Surrogate-model predictions

ML-estimated r2SCAN+rVV10 run on Ir(111)/B-ended AlB2(0001) (aluminium diboride structure) stack (remark: this method has passed no lab check, and failed one on pairs that react) finished: work of separation = 3.72 J/m2